Properties predicted by machine learning for real and hypothetical materials (not first-principles results):

We ran ML-DFT-r2SCAN on the Co(N) alloy at 450 K and found that its grain boundary segregation free energy is -0.68 eV.

We ran ML-r2SCAN+rVV10 on SnO(SeO₃) [Pmc2₁, no. 26] and found that its ΔH_f is -1.25 eV/atom.

When bilayer GeOBr is calculated with ML-r2SCAN+rVV10 (remark: this method failed a lab check), the reversible work of separation per unit interface area is 0.210 J/m2.

When the Co–Ta antisite pair in TaCo [Pmma, no. 51] (charge: 0) is calculated with ML-DFT-r2SCAN, the formation energy of a close antisite pair is 1.61 eV.

When K₂SrCdAs₂ [P4̄m2, no. 115] is calculated with ML-r2SCAN+rVV10, the m_e* is 0.143 m₀.

When β-Sc₂O₃/β-Sc₀.₇₅In₀.₅Lu₀.₇₅O₃, coherently strained to (001)-oriented β-Al₀.₂₅Ga₁.₇₅O₃ is calculated with an ML model of a dielectric-dependent hybrid + SOC (remark: this method failed a lab check), the conduction band step from β-Sc₂O₃ to β-Sc₀.₇₅In₀.₅Lu₀.₇₅O₃ is 0.07 eV.

We ran ML-DFT-r2SCAN on a (010)-oriented MgRh₆V₅ surface [Cmmm, no. 65] and found that its r²SCAN adsorption energy of N is -1.62 eV.

When the tetragonal ZrO₂ (100)/hexagonal WSe₂ (0001) interface, fit 2 is calculated with ML-r2SCAN+rVV10 with HSE06 band edges, the valence band step from WSe₂ to ZrO₂ is -1.80 eV.

When LaY2GaSi [P4/mmm] is calculated with ML-DFT-r2SCAN, the plasma frequency is 1.60 eV.

When Sn on Zn's site in ZnTiO3 [R3c] (in the growth that favours it most) is calculated with ML-r2SCAN with HSE06 band edges (remark: further charges may be stable), the formation energy with the Fermi level at midgap is -1.24 eV.

When a (110)-oriented CoGeN₂ surface [I4̄2d, no. 122] is calculated with ML-r2SCAN+rVV10, the ionization potential is 5.20 eV.

We ran ML-DFT-r2SCAN on SrTi₂O₅ [P1̄, no. 2] (at 300 K) and found that its lattice thermal conductivity without isotope scattering is 3.21 W/(m K).

When VIr3 on CdTe(110) is calculated with ML-r2SCAN with HSE06 band edges (remark: this method failed a lab check), the Φ_Bn is 0.06 eV.

We ran ML-DFT-r2SCAN on the PtGa₂/Si (111) interface and found that its interfacial energy γ is 0.56 J/m2.

When Ba₄SnTeS₄ [P1, no. 1] is calculated with ML-r2SCAN+rVV10, the effective hole mass is 1.63 m₀.

When Fe₂CoPtBe₄ [P4/mmm, no. 123] is calculated with ML-DFT-r2SCAN, the G-modulus is 99 GPa.

When a (101)-oriented KLuGeS₄ surface [P2₁, no. 4] is calculated with ML-r2SCAN+rVV10, the ionization potential is 5.43 eV.

We ran ML-DFT-HSE06 on fluorine on the oxygen site in BaIn₂O₄ [P2₁/c, no. 14] (remark: further charges may be stable) and found that its trap level E_t − E_v (+/0) is 2.69 eV.

We ran ML-r2SCAN+rVV10 on Hf₂MoO₇ [P4/nmm, no. 129] and found that its estimated energy band gap is 1.47 eV.

When Zr₅H₄Al [P3̄m1, no. 164] is calculated with ML-DFT-r2SCAN, the compression modulus is 117 GPa.

When Ba₃SrGa₁₂Cu₈ [P321, no. 150] is calculated with ML-DFT-r2SCAN, the estimated energy band gap is 0.00 eV.

When the (001) surface of CsHgCl3 [Pnma] is calculated with ML-DFT-r2SCAN, the ionization potential is 6.98 eV.

When amorphous Sr74La19S7 oxide is calculated with ML-DFT-r2SCAN (remark: a learned potential made the glass), the ΔE_f is -2.91 eV/atom.

We ran ML-DFT-r2SCAN on amorphous 36In₂O₃–24Al₂O₃–22.4SnO₂–17.6SiO₂ (mol%) (remark: a learned potential made the glass) and found that its static k value is 12.2.